Task: estimate the ML-r2SCAN meta-GGA result for a neutral vacancy on the Au sublattice (V_Au) in KHo2AuO4 in Cmcm (gold-rich environment).
Answer: formation energy 1.3 eV

Task: estimate the ML-HSE06 hybrid DFT result for N on the Te site (N_Te) in Ga2TeSe2 in I41md (remark: further charges may be stable).
Answer: transition level above valence band (+1/0) 0.2 eV

Q: What does ML-r2SCAN meta-GGA give for the (100) surface plane of CuAu6Sn in C2/m?
A: The work function is 4.8 eV.

Task: estimate the ML-r2SCAN meta-GGA result for Ba3In2Al2 in C2/m.
Answer: plasma frequency 2.4 eV

Q: What does ML-r²SCAN+rVV10 with HSE06 band edges give for Be on the Al site (Be_Al) in chalcopyrite copper aluminum ditelluride (remark: further charges may be stable)?
A: The transition level above valence band (0/-1) is 0.1 eV.

Q: What does ML-r2SCAN meta-GGA give for the (010) surface plane of gallium(III) sulfide in C2?
A: The surface energy is 0.5 J/m².

Task: estimate the ML-r²SCAN+rVV10 result for the (0001) surface plane of KSn3Te4 in R-3.
Answer: surface energy 0.3 J/m²

Task: estimate the ML-r²SCAN+rVV10 result for bilayer As2SeO6 (remark: this method failed a lab check).
Answer: work of separation 0.37 J/m²